Task: estimate the ML-DFT (r2SCAN) result for Ge31As12 [R32] (at 300 K).
Answer: κ_lat without phonon-isotope scattering 11 W/m·K

Task: estimate the ML-DFT (r2SCAN) result for orthorhombic AlO2H [Pnma].
Answer: isotopically pure average lattice thermal conductivity at room temperature (r2SCAN, BTE) 30 W/m·K

Q: What does ML-DFT (r2SCAN) give for orthorhombic Ag2Sr5O8 [Immm] (at 300 kelvin)?
A: The κ_lat without phonon-isotope scattering is 4 W/m·K.

Q: What does ML-r²SCAN+rVV10 give for hexagonal AgLa3GeO7 [P63] (at 300 kelvin)?
A: The κ_lat without phonon-isotope scattering is 2.6 W/m·K.